C2H7GeO8P (space group P2_1/c, monoclinic), (010) facet, from the bulk band edges
functional: ML-r2SCAN+U+rVV10
electron affinity χ: 1.91 eV

LaAlF6 (space group R-3m, rhombohedral)
functional: ML-r2SCAN shifted to the HSE06 gap
refractive index n (λ → ∞): 1.508

Sr2Ga5In (space group Cmcm, orthorhombic)
functional: ML-DFT (r2SCAN)
cohesive energy per atom: 2.97 eV atom⁻¹

LiCaPO4 (space group Pna21)
functional: ML-hybrid DFT (HSE06)
α_el: 6.59 Å³ per formula unit